Machine-learning estimates, not calculations

ScPt3(100) on a NbGa3(112) substrate by surrogate r2SCAN+rVV10 -> work of separation 3.86 J m⁻²
PdGa(100) on a tetragonal MoO2(100) substrate by surrogate r2SCAN+rVV10 -> work of separation 1.02 J m⁻²
AgAlS2(110) on a CaGeN2(110) substrate by surrogate r2SCAN+rVV10 -> work of separation 1.05 J m⁻²
RuAl(100) on a Cu3Al(100) substrate by surrogate r2SCAN+rVV10 -> work of separation 4.21 J m⁻²
WS2(0001) on a ScAlN2(110) [wurtzite (10-10)] substrate by surrogate r2SCAN+rVV10 -> work of separation 0.58 J m⁻²
Sm2O2S(0001) on a monoclinic BiVO4(110) substrate by surrogate r2SCAN+rVV10 -> work of separation 0.89 J m⁻²
Co2B(211) on a Si(110) substrate by surrogate r2SCAN+rVV10 (remark: this method failed a lab check: work of separation) -> work of separation 3.72 J m⁻²
Ti2AlC(0001) on a Mo3B2(100) substrate by surrogate r2SCAN+rVV10 -> work of separation 4.9 J m⁻²
TiAl(101)/Ca-terminated CaZrO3(010) stack by surrogate r2SCAN+rVV10 (remark: this method failed a lab check: a work of adhesion's change between two substrates) -> work of separation 1.44 J m⁻²
P63/mmc TaS2(0001) on F-43m GaAs(100) by surrogate r2SCAN+rVV10 (remark: this method failed a lab check: work of separation) -> work of separation 0.56 J m⁻²
Nb3Au(110) on a LaNi2(100) substrate by surrogate r2SCAN+rVV10 -> work of separation 3.63 J m⁻²
NiSb2(101) on a TaMoN(001) substrate by surrogate r2SCAN+rVV10 -> work of separation 1.42 J m⁻²
Ge(110) on a RbF(100) substrate by surrogate r2SCAN+rVV10 -> work of separation 0.25 J m⁻²
Tm(10-11) on a TaB(010) substrate by surrogate r2SCAN+rVV10 -> work of separation 3.93 J m⁻²
P4/mbm Hf3Si2(110) on Im-3m Nb(110) by surrogate r2SCAN+rVV10 -> work of separation 4.18 J m⁻²
Cu(110) on a GaPO4(10-10) substrate by surrogate r2SCAN+rVV10 (remark: this method failed a lab check: work of separation) -> work of separation 0.73 J m⁻²
Im-3m Fe(110) on I-42m Ag2ZnSnS4(103) by surrogate r2SCAN+rVV10 (remark: this method failed a lab check: work of separation) -> work of separation 2.51 J m⁻²
GaAs(100) on a Cu3TaSe4(100) substrate by surrogate r2SCAN+rVV10 -> work of separation 0.88 J m⁻²
PtSe2(0001) on a LaGa2(10-11) substrate by surrogate r2SCAN+rVV10 -> work of separation 1.04 J m⁻²
P4/mbm Nb3B2(111) on Fm-3m Al(110) by surrogate r2SCAN+rVV10 -> work of separation 3.57 J m⁻²
TaRu(110) on a Mg(0001) substrate by surrogate r2SCAN+rVV10 -> work of separation 2.79 J m⁻²
HfH2(112) on a Ta2C(0001) substrate by surrogate r2SCAN+rVV10 -> work of separation 2.91 J m⁻²
TbAs(100) on a tetragonal BaTiO3(100) substrate by surrogate r2SCAN+rVV10 (remark: this method failed a lab check: work of separation) -> work of separation 2.12 J m⁻²
Y(0001)/IrO2(101) stack by surrogate r2SCAN+rVV10 (remark: this method has passed no lab check, and failed one on pairs that react) -> work of separation 5.82 J m⁻²